ML-r²SCAN gives KAg2Te2 (I4/mmm) a bulk resistivity at room temperature of 46 μΩ cm. ML-r²SCAN predicts that rhombohedral Ti<sub>8</sub>Zn<sub>4</sub>C<sub>3</sub>N (No. 166) has a bulk resistivity at room temperature of 64 μΩ cm. ML-r²SCAN predicts that rhombohedral Sc<sub>2</sub>InC (No. 166) has a bulk resistivity at room temperature of 25.2 μΩ cm. ML-r²SCAN predicts that PtAs2 (Fm-3m) has a bulk resistivity at room temperature of 24.8 μΩ cm. ML-r²SCAN gives tetragonal Pt<sub>2</sub>PdSn (No. 123) a bulk resistivity at room temperature of 27.6 μΩ cm. ML-GGA-PBEsol predicts that tetragonal MnGa<sub>4</sub>Cu<sub>9</sub>Si<sub>8</sub>Ag<sub>2</sub> (No. 123) has a bulk resistivity at room temperature of 19.0 μΩ cm. ML-r²SCAN gives Cu2Ta3S6 (P-62m) a bulk resistivity at room temperature of 106 μΩ cm. ML-r²SCAN gives hexagonal Zr<sub>3</sub>PtCu<sub>2</sub>Sn<sub>3</sub> (No. 189) a bulk resistivity at room temperature of 76 μΩ cm. ML-PBEsol with spin–orbit coupling gives rhombohedral Ba<sub>16</sub>PdRhAu<sub>6</sub> (No. 166) a bulk resistivity at room temperature of 81 μΩ cm. ML-PBEsol with spin–orbit coupling predicts that LuCu4Ag (F-43m) has a bulk resistivity at room temperature of 20.8 μΩ cm. ML-r²SCAN gives monoclinic YCo<sub>4</sub>Ir (No. 3) a bulk resistivity at room temperature of 41.9 μΩ cm. ML-GGA-PBEsol gives MnNb3Te6 (P6322) a bulk resistivity at room temperature of 137 μΩ cm. ML-r²SCAN predicts that orthorhombic YFeNi (No. 74) has a bulk resistivity at room temperature of 31.9 μΩ cm. ML-r²SCAN predicts that hexagonal Tb<sub>2</sub>SnN (No. 194) has a bulk resistivity at room temperature of 26.5 μΩ cm. ML-r²SCAN gives hexagonal Sc<sub>2</sub>Ru<sub>12</sub>Sb<sub>7</sub> (No. 174) a bulk resistivity at room temperature of 124 μΩ cm. ML-r²SCAN gives orthorhombic CaNi (No. 62) a bulk resistivity at room temperature of 19.3 μΩ cm. ML-r²SCAN predicts that trigonal LaNi<sub>2</sub>As<sub>2</sub> (No. 156) has a bulk resistivity at room temperature of 50 μΩ cm. ML-r²SCAN gives tetragonal Zn<sub>2</sub>Si<sub>5</sub>Bi<sub>5</sub>P<sub>2</sub> (No. 127) a bulk resistivity at room temperature of 57 μΩ cm. ML-r²SCAN gives cubic Sr<sub>3</sub>InN (No. 221) a bulk resistivity at room temperature of 66 μΩ cm. ML-r²SCAN gives hexagonal Mo<sub>2</sub>GaC (No. 194) a bulk resistivity at room temperature of 32.8 μΩ cm. ML-r²SCAN gives monoclinic Mn<sub>3</sub>Al<sub>15</sub>Zn<sub>21</sub>P<sub>14</sub> (No. 15) a bulk resistivity at room temperature of 82 μΩ cm. ML-GGA-PBEsol gives trigonal HfZr<sub>2</sub>Au<sub>6</sub> (No. 156) a bulk resistivity at room temperature of 43.8 μΩ cm. ML-r²SCAN predicts that tetragonal Ti<sub>8</sub>ON<sub>4</sub> (No. 115) has a bulk resistivity at room temperature of 84 μΩ cm. ML-r²SCAN predicts that Y3Fe2Co7 (R-3m) has a bulk resistivity at room temperature of 42.4 μΩ cm. ML-r²SCAN predicts that orthorhombic Mn<sub>2</sub>TiSe<sub>4</sub> (No. 65) has a bulk resistivity at room temperature of 92 μΩ cm. ML-GGA-PBEsol gives monoclinic Sr<sub>35</sub>Ca<sub>4</sub>Al<sub>2</sub>Ag<sub>2</sub> (No. 12) a bulk resistivity at room temperature of 66 μΩ cm. ML-r²SCAN predicts that hexagonal YNi<sub>3</sub>Ge<sub>2</sub> (No. 191) has a bulk resistivity at room temperature of 23.3 μΩ cm. ML-PBEsol with spin–orbit coupling gives orthorhombic Ca<sub>3</sub>Y<sub>4</sub>Te<sub>8</sub> (No. 71) a bulk resistivity at room temperature of 30.3 μΩ cm. ML-r²SCAN gives CdRh3B16Al4 (P3m1) a bulk resistivity at room temperature of 23.4 μΩ cm. ML-PBEsol with spin–orbit coupling gives Y6Ag5Tl (Cmmm) a bulk resistivity at room temperature of 45.8 μΩ cm. ML-r²SCAN gives Pt3CTe (P21/c) a bulk resistivity at room temperature of 35.2 μΩ cm. ML-r²SCAN gives tetragonal LaRh<sub>2</sub>B<sub>2</sub>N (No. 139) a bulk resistivity at room temperature of 15.7 μΩ cm.